compound & space group & system & functional & surface formation energy [J/m²] \\
\hline
orthorhombic C₂Ge₅W & No. 63 & (001) slab & ML-r²SCAN & 0.81 \\
CaHf2O5 & Cc & (010) surface & ML-r²SCAN & 1.42 \\